## Hf5Si3 on 4H-SiC(000-1)
ML-r2SCAN with HSE06 band edges results
remark: this method failed a lab check
electron barrier: 1.06 eV

## amorphous Ti50Ta42Zr8 oxide
ML-r2SCAN+rVV10 results
remark: a learned potential made the glass
formation energy: -3.19 eV/atom

## CeMo2Si2C [P4/mmm], (101) surface
an ML model of the study of adsorption in HSE06+D4 (starting from r2SCAN's structures) results
adsorption energy of F by HSE06+D4: -2.00 eV

## In0.125Al0.5Ga0.375N/Al0.9375In0.0625N, pseudomorphic on GaN(0001)
ML-HSE06 with spin–orbit coupling results
remark: this method failed a lab check
electron barrier from the first layer into the second: 0.83 eV

## AlAs0.125Sb0.875/AlAs0.1875Sb0.8125 on GaSb(001)
ML-HSE06 with spin–orbit coupling results
remark: this method failed a lab check
electron barrier from the first layer into the second: -0.06 eV

## Ni2Ga2O5 [Cmcm, #63]
ML-r2SCAN+U results
remark: without LO-TO splitting
top optical phonon: 719 cm⁻¹

## P63/mmc Re(0001) on R-3 Zn2SiO4(21-31)
ML-r2SCAN+rVV10 with HSE06 band edges results
remark: this method failed a lab check
electron barrier: 1.40 eV

## Hf3ZrN8O28 [Pc, #7]
ML-r2SCAN+rVV10 results
predicted band gap: 3.74 eV

## KTcO4 [I4_1/a, #88], point defect Mo_{Tc}
ML-r2SCAN with HSE06 band edges results
remark: further charges may be stable
transition level above valence band (0/-1): 2.52 eV

## Ca6SnO8 [Fm-3m, #225], Ca/Sn site exchange, charge: 0
ML-r2SCAN results
energy to exchange two nearby atoms: 2.19 eV

## CuIn4AlSe8 [P-42m, #111], point defect V_{In}[0], In-rich
ML-r2SCAN results
defect formation energy: 2.84 eV

## Cu3Au(111)/single-layer gallium selenide contact
ML-r2SCAN+rVV10 results
unrelaxed work of separation: 0.56 J/m²

## P [P6_3/mmc, #194], isolated In impurity
ML-r2SCAN results
heat of solution from its element: 0.99 eV

## amorphous Hf48Al39Zr13 oxynitride with 41% N
ML-r2SCAN+rVV10 results
remark: a learned potential made the glass
density: 7.17 g/cm³

## melt-quenched amorphous Si0.72B0.18Ta0.1O1.96
ML-r2SCAN results
remark: a learned potential made the glass
static dielectric constant: 4.41

## MoP on ZnTe(001)
ML-r2SCAN with HSE06 band edges results
remark: this method failed a lab check
electron barrier: 1.37 eV